A fitted model's guesses for real and hypothetical materials (not calculations)

| compound | symmetry | functional | cohesive energy Ec [eV atom⁻¹] |
|---|---|---|---|
| V4Ni2Pt3 | Immm, No. 71 | ML-r2SCAN meta-GGA | 5.43 |
| CuSnInSe3 | P21, No. 4 | ML-r2SCAN meta-GGA | 3.31 |
| Ba7MgGa12Fe4Ge16 | P3m1 | ML-r2SCAN meta-GGA | 3.61 |
| Rb2SrBe2AsH5 | P3m1, No. 156 | ML-r2SCAN meta-GGA | 2.77 |